{"compound": "amorphous Zn76Ge13W11 oxide", "method": "ML-r2SCAN+rVV10", "remark": "a learned potential made the glass", "formation energy [eV/atom]": -1.73}
{"compound": "amorphous H69Ba21Fe10 at 3.019 g/cm³", "method": "ML-r2SCAN+rVV10", "remark": "a learned potential made the glass", "formation energy [eV/atom]": -0.27}
{"compound": "amorphous Ge–Sb–Te–Se (19 at.% Ge, 12 at.% Sb, 36 at.% Te and 33 at.% Se)", "method": "ML-r2SCAN+rVV10", "remark": "a learned potential made the glass", "formation energy [eV/atom]": -0.07}
{"compound": "amorphous Ga–Ge–As–Se (28 at.% Ga, 24 at.% Ge, 19 at.% As and 29 at.% Se)", "method": "ML-r2SCAN+rVV10", "remark": "a learned potential made the glass", "formation energy [eV/atom]": -0.23}